Surrogate-model predictions

ML-r²SCAN+rVV10 predicts that Co₂FeAl(110) (Fm-3m) covered by V₃Sb(110) (Pm-3n) has a work of separation W_sep of 4.93 J m-2.
ML-r²SCAN+rVV10 predicts that MoO₂(101) (P4₂/mnm) covered by Cr(100) (Im-3m) has a work of separation W_sep of 2.69 J m-2.
ML-r²SCAN+rVV10 gives the Ti-ended 312 MAX-structured Ti₃SiC₂(0001)/Ti(0001) interface (remark: this method has passed no lab check, and failed one on pairs that react) a work of separation W_sep of 4.12 J m-2.
ML-r²SCAN+rVV10 predicts that TiN(100) (Fm-3m) covered by TaB₂(10-12) (P6/mmm) has a work of separation W_sep of 3.25 J m-2.